Surrogate-model predictions

ML-predicted r2SCAN gives Cd migration by the vacancy mechanism in Ga2O3 (space group C2/m) (β-phase, on Ga's site, paired with a vacancy of Ga, charge -3) an activation energy for migration of 2.04 eV.